monolayer MoSi2N4/Al(111) by ML-r2SCAN+rVV10 with HSE06 band edges (remark: this method failed a lab check) -> Ec − EF at the interface 0.24 eV
monolayer PtTe2/Nb2CS2 by ML-r2SCAN+rVV10 with HSE06 band edges (remark: this method failed a lab check) -> Ec − EF at the interface 1.02 eV
monolayer HfS2/Ti3C2Cl2 by ML-r2SCAN+rVV10 with HSE06 band edges (remark: this method failed a lab check) -> Ec − EF at the interface 0.24 eV
monolayer phosphorene/Ti2CCl2 by ML-r2SCAN+rVV10 with HSE06 band edges (remark: this method failed a lab check) -> Ec − EF at the interface 0.81 eV
monolayer BiOCl on In(101) by ML-r2SCAN+rVV10 with HSE06 band edges (remark: this method failed a lab check) -> Ec − EF at the interface -0.31 eV
monolayer PtS2/Mo(111) by ML-r2SCAN+rVV10 with HSE06 band edges (remark: this method failed a lab check) -> Ec − EF at the interface 1.74 eV
monolayer GeS on TaSe2 by ML-r2SCAN+rVV10 with HSE06 band edges (remark: this method failed a lab check) -> Ec − EF at the interface 2.13 eV
monolayer SnS/TaS2 by ML-r2SCAN+rVV10 with HSE06 band edges (remark: this method failed a lab check) -> Ec − EF at the interface 1.91 eV
monolayer SnS/ZrSiSe by ML-r2SCAN+rVV10 with HSE06 band edges (remark: this method failed a lab check) -> Ec − EF at the interface 1.71 eV
monolayer MoSSe (Se side down) on Ni(100) by ML-r2SCAN+rVV10 with HSE06 band edges (remark: this method failed a lab check) -> Ec − EF at the interface 0.94 eV
monolayer PdS2/VS2 by ML-r2SCAN+rVV10 with HSE06 band edges (remark: this method failed a lab check) -> Ec − EF at the interface 1.44 eV
monolayer BiOCl/Pd(111) by ML-r2SCAN+rVV10 with HSE06 band edges (remark: this method failed a lab check) -> Ec − EF at the interface 0.07 eV
monolayer WSSe (Se side down)/NiTe2 by ML-r2SCAN+rVV10 with HSE06 band edges (remark: this method failed a lab check) -> Ec − EF at the interface 1.25 eV
monolayer TiS3/Zn(0001) by ML-r2SCAN+rVV10 with HSE06 band edges (remark: this method failed a lab check) -> Ec − EF at the interface 0.22 eV
monolayer SnS2/VTe2 by ML-r2SCAN+rVV10 with HSE06 band edges (remark: this method failed a lab check) -> Ec − EF at the interface 0.26 eV
monolayer h-BN on Re(10-10) by ML-r2SCAN+rVV10 with HSE06 band edges (remark: this method failed a lab check) -> Ec − EF at the interface 2.43 eV
monolayer SnSe on VN(100) by ML-r2SCAN+rVV10 with HSE06 band edges (remark: this method failed a lab check) -> Ec − EF at the interface 0.40 eV
monolayer PtTe2/Au(110) by ML-r2SCAN+rVV10 with HSE06 band edges (remark: this method failed a lab check) -> Ec − EF at the interface 0.74 eV
monolayer PtS2/Cu(100) by ML-r2SCAN+rVV10 with HSE06 band edges (remark: this method failed a lab check) -> Ec − EF at the interface 1.03 eV
monolayer Bi2Se3/Ir(111) by ML-r2SCAN+rVV10 with HSE06 band edges (remark: this method failed a lab check) -> Ec − EF at the interface -0.64 eV
monolayer SnSe2 on Pb(100) by ML-r2SCAN+rVV10 with HSE06 band edges (remark: this method failed a lab check) -> Ec − EF at the interface 0.06 eV
monolayer SnS2/PtTe by ML-r2SCAN+rVV10 with HSE06 band edges (remark: this method failed a lab check) -> Ec − EF at the interface 0.26 eV
monolayer phosphorene/Sb(0001) by ML-r2SCAN+rVV10 with HSE06 band edges (remark: this method failed a lab check) -> Ec − EF at the interface 0.54 eV
monolayer SnO/CuZn(110) by ML-r2SCAN+rVV10 with HSE06 band edges (remark: this method failed a lab check) -> Ec − EF at the interface 1.44 eV